GaAg₂S₄ [Fd3̄m, No. 227], one gallium and one silver atom with their lattice sites swapped, charge: 0 | ML-r²SCAN+U | ΔE for site exchange of a nearby atom pair: 0.61 eV
Ge₂SbAs₃Pd₇ [P4mm, No. 99] | ML-GGA-PBEsol | electrical resistivity at 300 K: 23.4 μΩ cm
AgInCdBeS₄ [C2/c, No. 15], (111̄) surface plane | ML-r²SCAN+rVV10 | surface formation energy: 0.58 J m-2
Ti₃Zr₂Hf₅O₂₀ [Pnma, No. 62], (103) surface plane, from the bulk band edges | ML-r²SCAN | ionization potential (IP): 7.09 eV
Zn(0001) on HfGeO4(001) (scheelite structure) | ML-r²SCAN+rVV10 with HSE06 band edges | φ_Bn: 1.32 eV
KIrSe2 [P-3m1] | ML-G0W0 with spin-orbit coupling | estimated bandgap energy: 1.69 eV
PdTl₂Zr₂SeS [Pmm2, No. 25] | ML-r²SCAN | electrical resistivity at 300 K: 83 μΩ cm
Si₀.₄₀₆₂₅Ge₀.₅₃₁₂₅Sn₀.₀₆₂₅/SiGe (Ge fraction 0.96875) on a (001) Si substrate | ML-HSE06 + SOC (remark: this method failed a lab check) | valence band discontinuity ΔE_v (positive if higher in Si₀.₄₀₆₂₅Ge₀.₅₃₁₂₅Sn₀.₀₆₂₅): -0.24 eV